{"compound": "chromium tin molybdenum oxide (Cr14SnMo7O57)", "space_group": "Pm", "system": "(10-1) face, from the bulk band edges", "method": "ML-r2SCAN+rVV10", "ionisation energy [eV]": 7.46}
{"compound": "Al3 Lu1 N2 O16 Sr5", "space_group": "P3", "system": "(10-11) face, from the bulk band edges", "method": "ML-r²SCAN", "ionisation energy [eV]": 5.30}
{"compound": "magnesium selenide (Mg2Se3)", "space_group": "Pnma", "system": "(100) face, from the bulk band edges", "method": "ML-HSE06", "ionisation energy [eV]": 6.07}
{"compound": "SrNi(CN)4·5H2O", "space_group": "C2/m", "system": "(11-2) face, from the bulk band edges", "method": "ML-r2SCAN+rVV10", "ionisation energy [eV]": 6.35}
{"compound": "Cr1 O8 P2 Sn1", "space_group": "P2_1/m", "system": "(12-1) face, from the bulk band edges", "method": "ML-r2SCAN+U", "ionisation energy [eV]": 5.89}
{"compound": "lithium gallium aluminum sulfide (Li2GaAlS4)", "space_group": "I-4", "system": "(120) face, from the bulk band edges", "method": "ML-HSE06", "ionisation energy [eV]": 7.27}
{"compound": "Zr4Tl4Co4Te3Se9", "space_group": "R3m", "system": "(10-11) surface, from the bulk band edges", "method": "ML-r2SCAN+rVV10", "ionisation energy [eV]": 4.60}
{"compound": "magnesium telluride (MgTe)", "space_group": "F-43m", "system": "(110) face, from the bulk band edges", "method": "ML-r²SCAN", "ionisation energy [eV]": 6.17}